Estimates for ideal, clean interfaces

cubic Sr3SnO (100) covered by cubic Cu3Au (110) by ML-predicted r2SCAN+rVV10 => ideal work of separation 2.1 J m-2